Estimated by a model fitted to DFT

estimated r2SCAN+rVV10 run on hexagonal Dy (10-10)/hexagonal Be (0001) finished: interfacial work of separation = 2.7 J m⁻²
estimated r2SCAN+rVV10 run on CaCu5-type ThIr5 (10-10)/D0a TaNi3 (001) finished: interfacial work of separation = 5.3 J m⁻²
estimated r2SCAN+rVV10 run on cubic Nb3Pt (111)/orthorhombic Cu2SnTe3 (101) finished: interfacial work of separation = 3.1 J m⁻²
estimated r2SCAN+rVV10 run on L12 ThRh3 (100)/cubic ZrIr3 (100) finished: interfacial work of separation = 6.3 J m⁻²
estimated r2SCAN+rVV10 run on trigonal Ta2C (0001)/cubic TaIr3 (110) finished: interfacial work of separation = 6.6 J m⁻²
estimated r2SCAN+rVV10 run on cubic ScPt (110)/C15 ZrW2 (110) finished: interfacial work of separation = 3.6 J m⁻²
estimated r2SCAN+rVV10 run on sulvanite-type Cu3VSe4 (100)/rock-salt NdN (100) finished: interfacial work of separation = 1.2 J m⁻²
estimated r2SCAN+rVV10 run on orthorhombic IrSi (101)/C40 TaGe2 (0001) finished: interfacial work of separation = 3 J m⁻²
estimated r2SCAN+rVV10 run on TaN (11-20) (P-6m2)/vacancy-ordered double perovskite Cs2ZrCl6 (110) (remark: this method failed a lab check: work of separation) finished: interfacial work of separation = 0.7 J m⁻²
estimated r2SCAN+rVV10 run on C49 ZrSi2 (001)/fcc Ag (100) finished: interfacial work of separation = 2.1 J m⁻²
estimated r2SCAN+rVV10 run on α-Ti2Se (010)/cubic Co2MnSi (111) finished: interfacial work of separation = 4.1 J m⁻²
estimated r2SCAN+rVV10 run on L10 MnPt (110)/B2 HoRh (111) finished: interfacial work of separation = 3.5 J m⁻²
estimated r2SCAN+rVV10 run on Ibam Ti6Ge5(010) on C2/c YNbO4(010) (remark: this method failed a lab check: work of separation) finished: interfacial work of separation = 1.2 J m⁻²
estimated r2SCAN+rVV10 run on cubic AcH2 (111)/monoclinic V2O5 (001) (remark: this method failed a lab check: work of separation) finished: interfacial work of separation = 4 J m⁻²
estimated r2SCAN+rVV10 run on cubic ScSb (100)/tetragonal Hf3Te2 (001) finished: interfacial work of separation = 0.3 J m⁻²
estimated r2SCAN+rVV10 run on hexagonal Dy (0001)/hexagonal CaAgP (0001) (remark: this method failed a lab check: work of separation) finished: interfacial work of separation = 1.9 J m⁻²
estimated r2SCAN+rVV10 run on cubic ZrO2 (110)/rhombohedral IrF3 (10-14) finished: interfacial work of separation = 3.3 J m⁻²
estimated r2SCAN+rVV10 run on cubic ZrRh3 (110)/fcc Th (110) finished: interfacial work of separation = 5 J m⁻²
estimated r2SCAN+rVV10 run on cubic LaMg2 (100)/chalcopyrite-type CuPN2 (101) (remark: this method failed a lab check: work of separation) finished: interfacial work of separation = 3.5 J m⁻²
estimated r2SCAN+rVV10 run on Pm-3n Mo3Ga(110) on P63/mmc Dy(0001) finished: interfacial work of separation = 3.6 J m⁻²
estimated r2SCAN+rVV10 run on P6/mmm SrPd5(0001) on Pm-3m TmAu(100) finished: interfacial work of separation = 4 J m⁻²
estimated r2SCAN+rVV10 run on I41/amd YSi2(001) on Fm-3m Rb2Te(110) (remark: this method failed a lab check: work of separation) finished: interfacial work of separation = 0.5 J m⁻²
estimated r2SCAN+rVV10 run on tetragonal MoO2 (100)/trigonal SiO2 (10-11) (remark: this method failed a lab check: work of separation) finished: interfacial work of separation = 2.1 J m⁻²
estimated r2SCAN+rVV10 run on hexagonal Zr5Si3 (0001)/CsCl-type HoHg (111) finished: interfacial work of separation = 2.8 J m⁻²
estimated r2SCAN+rVV10 run on cubic Co2MnGa (110)/cubic AcH2 (111) finished: interfacial work of separation = 2.1 J m⁻²
estimated r2SCAN+rVV10 run on tetragonal FePt (101)/tetragonal CuGaS2 (103) (remark: this method failed a lab check: work of separation) finished: interfacial work of separation = 2 J m⁻²
estimated r2SCAN+rVV10 run on Pnma SrSnO3(010) on R-3m CuGaO2(01-12) finished: interfacial work of separation = 2 J m⁻²
estimated r2SCAN+rVV10 run on Ta-terminated Ta2AlC (0001) (211 MAX type) covered by Sb (0001) (remark: this method has passed no lab check, and failed one on pairs that react) finished: interfacial work of separation = 2 J m⁻²
estimated r2SCAN+rVV10 run on cubic YPt3 (111)/tetragonal TaO2 (101) finished: interfacial work of separation = 2.9 J m⁻²
estimated r2SCAN+rVV10 run on L10 NbIr (100)/hexagonal InGaO3 (11-20) (remark: this method failed a lab check: work of separation) finished: interfacial work of separation = 2.9 J m⁻²
estimated r2SCAN+rVV10 run on F-43m NiMnSb(100) on C2/m Hf2Te(001) finished: interfacial work of separation = 1.9 J m⁻²
estimated r2SCAN+rVV10 run on rhombohedral BaTiO3 (11-20)/rhombohedral Sr2NI (0001) finished: interfacial work of separation = 0.3 J m⁻²